Estimates, from a fitted model

Columns: ML-estimated band gap [eV]; ML-estimated thermal conductivity λ [W/(m K)]
CdAgBSe3: 2.1, 0.54
ZnTe0.03Se0.97: 2.6, 9
RbLa0.94Ga0.06Se2: 3.0, 1.4
Cs4GaSe7As3: 1.8, 0.45
Lu0.53Pr0.47VO4: 3.4, 5.9
Ni0.49Co2.51O4: 1.3, 7.8
CdIn2Se3.45Te0.55: 1.6, 1.4
ErGaO3: 4.9, 7.0
Na2.6Rb0.4BP2: 2.4, 1.9
BiCuOS0.62Se0.38: 0.9, 0.8
MgAg2SiTe4: 1.8, 0.59
Cs2WCl4.85O1.15: 1.2, 0.59
EuMgGeTe4: 1.2, 0.8
Cd0.997Sb0.003O: 2.4, 7.6
Dy1.6Nd0.4Mo2O7: 0.53, 2.8
KBe2V3O10: 2.8, 2.2
Ba2MgSb2: 1.0, 1.0
CsSnN (P63mc): 1.3, 1.9
F15K3Sc4: 9.1, 3.5
Rb2Hg3Se4: 2.0, 0.38
KNaO9Si4: 6.8, 2.1
CuGe1.52H6C2.48O6: 3.4, 2.3
P2S5: 3.1, 3.6
Ce3Ho2Ga9S21: 2.1, 1.2
Li0.45Na0.05SiPb1.75S4: 2.2, 0.65
Ba2Sc2B4S11: 2.5, 1.4
CsPbF2.3Br0.7: 3.8, 0.47
Cd3Cs2Se4: 2.7, 0.65
W0.95Sn0.05S2: 2.0, 61
Ni2Ge3Se3: 0.48, 5.6
CsTl0.9Cl2.55Br0.45: 2.4, 0.40
Ba1.6Sr0.4H3NO6: 4.0, 1.2